Predictions of a model fitted to DFT (not simulated directly)

ML-r2SCAN predicts that the (010) surface of La2CuSn3 (Fmmm) has a vacuum work function of 3.03 eV. ML-r2SCAN predicts that an In3TeMoO6(01-12) slab (R-3m, no. 166) has a vacuum work function of 4.43 eV. ML-r2SCAN predicts that a Re3Ni4(112) slab (I4/mmm, no. 139) has a vacuum work function of 4.82 eV. ML-r2SCAN gives a Ta6Tc7Ga(10-11) slab (R-3, no. 148) a vacuum work function of 4.19 eV. ML-r2SCAN gives a Sc8Au2Tl(001) slab (C2/m, no. 12) a vacuum work function of 3.41 eV. ML-r2SCAN gives a Nd2Cu2Al(100) slab (Immm, no. 71) a vacuum work function of 2.52 eV. ML-PBEsol gives a Co3Si2C2(10-12) slab (P-3m1, no. 164) a vacuum work function of 4.88 eV. ML-r2SCAN predicts that a Ba3Rh4Ge4(107) slab (Immm, no. 71) has a vacuum work function of 3.04 eV. ML-r2SCAN gives a Hf2Ga(211) slab (I4/mcm, no. 140) a vacuum work function of 4.20 eV. ML-r2SCAN gives a Hf2VN4(20-23) slab (P6_3/mmc, no. 194) a vacuum work function of 4.05 eV. ML-r2SCAN predicts that a Mg5Ag3(001) slab (I4/mcm, no. 140) has a vacuum work function of 3.79 eV. ML-r2SCAN predicts that a Sr12Mg8InPd7(511) slab (F-43m, no. 216) has a vacuum work function of 2.73 eV.